Surrogate-model predictions for materials that may not exist.

Crystal	Space group	Method	Phonon-limited resistivity at 300 K [μΩ cm]
Re10Nb15C8N12	C2/m	ML-PBEsol	49
Mn2RuIr9	P4/mmm	ML-r2SCAN	19.4
Ti5CN4	R-3m	ML-r2SCAN	20.1
RuLaGe	P4/nmm	ML-r2SCAN	69
InIr2Zn	P4/mmm	ML-PBEsol with spin–orbit coupling	5.7
Rh3InSi2	Imma	ML-r2SCAN	19.5
Y2ScGa3Pt4	Pnna	ML-r2SCAN	62
Zn7TlSe	P4/nmm	ML-r2SCAN	21.4